Estimates, from a fitted model

Columns: ML-estimated melting point [K]; ML-estimated Debye temperature [kelvin]; ML-estimated enthalpy of formation [eV per atom]; ML-estimated bulk modulus [gigapascals]
lithium nitride LiN₂: 652 480 -0.15 32.3
lithium phosphide Li₅P₄: 1067 500 -0.68 38.3
AgDyO₆P₂: 1277 350 -2.64 77
Ti₂Ir₃ intermetallic: 2202 340 -0.77 270
AgPSb: 823 220 -0.02 59
rubidium bismuth selenide Rb₃BiSe₃: 967 130 -1.06 14.3
I₆S₂Sn₅: 671 130 -0.49 19.0
IIn₂ScSe₃: 1160 180 -1.03 29.0
In57N13: 601 190 0.06 53
Y₂₆Fe₈Ga₉ intermetallic: 1211 270 -0.38 63
ClFeTe: 952 200 -0.60 30.0
Ce₂₆Ru₈In₉ intermetallic: 1098 170 -0.50 52
cadmium silicide Cd₂Si: 854 270 0.02 63
O₈S₃Zr: 694 310 -1.88 24.1
cesium calcium manganese hydride Cs₃CaMnH₇: 782 200 -0.36 19.2
P2₁/c ClF₅Sn₃: 525 160 -2.13 18.1
GaS2: 1109 270 -0.74 30.2
ordered Ba₀.₇₅Ca₀.₂₅F₂: 1494 310 -4.20 62
Si₄Sm₂W₃: 2177 370 -0.56 164
CuRu intermetallic: 1521 390 0.17 210
tin phosphide Sn₂P: 743 250 -0.13 53
lithium titanium oxide Li₈TiO₆: 1392 780 -2.39 88
HfTa₂ intermetallic: 2577 190 -0.05 147
Cs₅F₃₀In₃Nb₂Rb₆: 880 200 -3.10 22.9
Pbcn EuN2O4: 749 270 -1.28 43.3
calcium chromium oxide Ca₂CrO₄: 2034 530 -2.88 138
Bi₃Li₂Si: 694 150 -0.26 34.8
Pr26Sn9Ru8: 1246 180 -0.59 55
CuPtSn intermetallic: 1181 250 -0.35 142
gadolinium titanium oxide Gd₂TiO₅: 2386 420 -3.68 132
bismuth phosphide BiP: 775 180 -0.02 43.8